Estimates, from a fitted model

For each compound: ML-estimated polycrystalline shear modulus [GPa]; ML-estimated mean atomic volume [Å³/atom]; ML-estimated bulk modulus [gigapascals]; ML-estimated formation energy [eV atom⁻¹]
K3Ba2YF10 20.3 18.35 42.0 -3.81
Ba0.42Ni4Sb9.62Sn2.38 41.4 23.2 78 -0.25
MgTi(NAs)2 58 14.62 90 -0.78
La2TiNiS6 37.4 20.1 81 -1.77
Ba3Ge2As4 23.6 30.5 40.0 -0.90
Ti2BTe2P5 44.5 18.54 61 -0.61
SrBMo [Cmcm] 35.4 21.3 59 -0.17
YHO2 50 11.12 103 -2.92
KSr2I4Br 7.5 41.6 15.8 -1.98
Zr0.42V0.58O2 87 10.65 191 -3.04
DyCl2 15.7 25.7 28.9 -2.29
Sr3CoI6Cl2 9.1 35.2 20.1 -1.73
NbPF10 8.5 14.81 9.7 -2.93
Co0.6Mn0.4Fe2Se4 24.8 18.31 54 -0.43
MoAl 97 15.11 178 -0.28
TaGeF7 12.9 14.52 22.8 -2.92
Ga0.12Cu2Ge0.88Se3 22.0 21.7 48.3 -0.32
AgTbO2 32.6 16.72 114 -2.49
Mn3S 57 13.23 101 -0.42
Zn3Bi2 15.1 25.7 46.4 -0.02
Fe0.85Ni0.15 68 11.89 146 0.00
Mg3Sb1.1194As0.3731Bi0.4975Te0.01 [P-3m1] 16.5 25.7 44.6 -0.50
GdSbO3 36.3 15.51 79 -2.67
SiNiO3 79 10.12 141 -2.38
H4InC3 6.3 11.86 10.7 0.13
SrNd2Ga2O7 82 12.60 154 -3.09
Zr2BC0.67N0.33 139 13.42 191 -1.10
Co2Ga0.05Sn0.95Se3 35.5 19.03 66 -0.39
LiFe0.5Si1.5O4 43.9 11.24 90 -2.78
Ge0.3Pd3P1.7 37.0 14.50 157 -0.54
AsSSb 20.6 24.2 36.0 -0.18
YMnB2Ru 90 12.97 153 -0.54